Surrogate-model predictions

- Pnma PtSi(100) on I-42d CaGeN2(110): ML-estimated r²SCAN+rVV10 (remark: this method failed a lab check: work of separation) work of separation 2.56 J/m²